Estimated by a model fitted to DFT

estimated r2SCAN+rVV10 run on rhombohedral Bi (0001)/α-B6O (0001) interface (remark: this method failed a lab check: work of separation) finished: work of separation = 1.69 J/m²
estimated r2SCAN+rVV10 run on monoclinic Ta2Se3 (10-1)/cubic YN (100) interface (remark: this method failed a lab check: work of separation) finished: work of separation = 0.8 J/m²
estimated r2SCAN+rVV10 run on P63/mmc TiSe(10-10) on P41212 SiO2(100) (remark: this method failed a lab check: work of separation) finished: work of separation = 2.06 J/m²
estimated r2SCAN+rVV10 run on tetragonal ZrAl3 (001)/tetragonal WB (001) interface finished: work of separation = 3.58 J/m²
estimated r2SCAN+rVV10 run on P63/mmc Ti3Al(10-10) on Pnnm CaCl2(100) (remark: this method failed a lab check: work of separation) finished: work of separation = 0.86 J/m²
estimated r2SCAN+rVV10 run on Pnma CaTiO3(010) on Fdd2 Ag2O3(010) finished: work of separation = 1.93 J/m²
estimated r2SCAN+rVV10 run on tetragonal MnGa (001)/trigonal PtSe2 (0001) interface finished: work of separation = 1.93 J/m²
estimated r2SCAN+rVV10 run on trigonal Ti6O (10-10)/bcc Li (100) interface finished: work of separation = 1.93 J/m²